Neural-network predictions for real and hypothetical materials

When the (0001) facet of rhombohedral Rb₂Sn₂O₃ in R3̄m is calculated with ML-r2SCAN, the ionization potential (IP) is 2.6 eV.
When zinc hopping between interstitial positions in rhombohedral ZnIn₂GeO₆ in R3 (ion charge: 2, path: the easiest) is calculated with ML-HSE06 on a learned potential's paths, the E_mig is 1.3 eV.
We ran ML-HSE06 on a P_Si center in rhombohedral Al₂InGaSi₆P₄ in R3m (remark: further charges may be stable) and found that its (+/0) defect level above the top of the valence band is 1.3 eV.
We ran an ML model of a learned potential on melt-quenched amorphous magnesium aluminum titanium oxide (Mg₀.₄₉Al₀.₃₈Ti₀.₁₃O₁.₃₂) and found that its ρ is 3.1 g/cm^3.
We ran ML-r2SCAN on tetragonal FrYMo₂O₈ in I4̄m2 and found that its electron effective mass m* is 1.2 m_0.
When a-W-Si (18 at.% Si, balance W) is calculated with ML-r2SCAN (remark: a learned potential made the glass), the E_form is 0.3 eV atom⁻¹.
We ran ML-PBEsol+SOC on tetragonal La₂Pt₂Co in P4/mbm and found that its electrical resistivity at 300 K is 73 μΩ·cm.
When KNaTi2Co2O8 in P63mc is calculated with ML-r2SCANh, the ε_∞ is 4.8.
We ran ML-r2SCAN on the (100) surface of NbZn3 in I4/mmm and found that its specific surface energy is 1.9 J/m^2.
When monoclinic LiBaGa₃N₄ in P2/m is calculated with ML-HSE06, the predicted VBM–CBM gap is 2.6 eV.
We ran ML-r2SCAN+rVV10 on cubic CaS (100) on a rhombohedral PdCoO₂ (011̄2) substrate (remark: this method failed a lab check) and found that its work of interfacial separation is 0.8 J/m^2.
When orthorhombic Ra₂Sb₂PbO₉ in Imma is calculated with ML-r2SCAN, the electron effective mass m* is 0.26 m_0.
When amorphous SiO2/HfO2 with an oxide layer of 50% B and 50% Sr is calculated with ML-r2SCAN (remark: a learned potential made the glass; this method failed a lab check; the HfO2 is largely crystalline), the change in threshold voltage is -0.78 V.
We ran ML-r2SCAN on a film of crystalline La₃NbC₄ on SiO₂ (remark: a learned potential made the glass; this method failed a lab check) and found that its effective work function of the metal on the dielectric is 3.1 eV.
When ScRh2 in Fd-3m is calculated with ML-r2SCAN, the predicted VBM–CBM gap is 0.0 eV.
We ran ML-r2SCAN on monoclinic Ba₂NdSbO₆ in P2₁/c (at 300 K) and found that its k_L (no isotope scattering) is 1.7 W/(m K).
We ran ML-r2SCAN+rVV10 with HSE06 band edges on cubic Y₃Al₅O₁₂ (110) covered by hexagonal Hf₅Al₃N (101̄0) (remark: this method failed a lab check) and found that its electron injection barrier is 1.4 eV.
We ran ML-r2SCAN+rVV10 on amorphous In61Hf28Zn11 oxide (remark: a learned potential made the glass) and found that its E_form is -2.4 eV atom⁻¹.
We ran ML-r2SCAN+rVV10 with HSE06 band edges on hexagonal InGaO₃ (101̄0) covered by rhombohedral RbErO₂ (0001) (remark: 4f levels left out) and found that its band offset VBM(film) − VBM(substrate) is 2.5 eV.
When tetragonal Y₃Zr₁₂Al₄C₁₄ in I4/m is calculated with ML-PBEsol, the electrical resistivity at 300 K is 32 μΩ·cm.
We ran ML-HSE06+SOC on the interface of ZnS₀.₄₃₇₅Se₀.₅₆₂₅ with Zn₀.₆₂₅Cd₀.₃₇₅S on ZnSe(001) (remark: this method failed a lab check) and found that its band offset VBM(first layer) − VBM(second layer) is 0.4 eV.
When a neutral O vacancy in SrSnO3 in P31m (O-rich) is calculated with ML-r2SCAN, the energy of formation is 4.3 eV.
We ran ML-r2SCAN+rVV10 with HSE06 band edges on a Sb_Se center in rhombohedral Sr₁₄ScIn₃Se₁₃S₇ in R3̄m (remark: further charges may be stable) and found that its (0/-) defect level above the top of the valence band is 1.3 eV.
We ran ML-r2SCAN on HfBe3O in Pmmm and found that its E_f is -1.2 eV atom⁻¹.